Machine-learning estimates for materials that may not exist (not simulated directly):

With ML-r2SCAN, we obtain for W7Tc2Si (tungsten technetium silicide) in R3 a plasma frequency of 3.63 eV.
Calculations on cubic C(110)/cubic CoSi2(110) with ML-r²SCAN+rVV10 (remark: this method failed a lab check) yield a work of separation of 4.55 J/m².
Calculations on melt-quenched amorphous Si20.7Ge12.7O66.7 with ML-r2SCAN (remark: a learned potential made the glass) yield a static dielectric constant of 4.38.
Calculations on SrBeAsF in P4/nmm (absolute temperature 300 K) with ML-r²SCAN+rVV10 yield an isotopically pure lattice thermal conductivity of 9.8 W/(m K).
Calculations on crystalline VC on top of a-HfSiO4, with 2 O/nm² at the interface with ML-r2SCAN (remark: a learned potential made the glass) yield a unrelaxed work of separation of 1.47 J/m².
Calculations on amorphous Sr56Si44 oxide with ML-r²SCAN+rVV10 (remark: a learned potential made the glass) yield a density of 3.78 g/cm³.
With ML-r²SCAN+rVV10 with HSE06 band edges, we obtain for an Y_i center in Y2Se2S in R-3m (remark: further charges may be stable) a transition level above valence band (+1/0) of 2.15 eV.
With an ML model of the study of a defect (r²SCAN+rVV10, against HSE06's band edges), we obtain for a Li_Zn center in ordered Cd0.5Zn0.5Te0.25Se0.75 in C2 (remark: further charges may be stable) a defect's formation energy in mid-gap, under the growth that favours it of 0.25 eV.
With ML-r²SCAN+rVV10, we obtain for a stack of two Ta2MoS6 monolayers (remark: this method failed a lab check) a work of separation of 0.368 J/m².
Calculations on La3PSiSe7 in P63 with ML-r²SCAN+rVV10 yield a hole mass of 1.58 m_e.
Calculations on melt-quenched amorphous bismuth-carbon-nitrogen-hydrogen (28 at.% Bi, 22 at.% C, 14 at.% N and 36 at.% H, mass density 1.943 g cm⁻³) with ML-r²SCAN+rVV10 (remark: a learned potential made the glass) yield a formation energy of -0.04 eV/atom.
Calculations on melt-quenched amorphous Ta15.3Bi15.3Si2.7O66.7 with ML-r²SCAN+rVV10 (remark: a learned potential made the glass) yield a density of 7.88 g/cm³.
Calculations on the Al0.0625In0.9375P/ZnTe0.5625Se0.4375 interface (substrate: InP(001)) with ML-HSE06 + spin-orbit coupling (remark: this method failed a lab check) yield an electron barrier from the first layer into the second of 0.59 eV.
With ML-r2SCAN, we obtain for Ti4GaCo4Bi4Mo in I4/mcm a shear modulus of 43.6 GPa.
With ML-DD-RSH-CAM, we obtain for Cs vacancy in CsLaSnSe3 in P21/m (remark: further charges may be stable) a transition level above valence band (0/-1) of 0.24 eV.
With ML-HSE06, we obtain for Y6AuSe3S2 in P-6m2 an estimated band gap of 0.00 eV.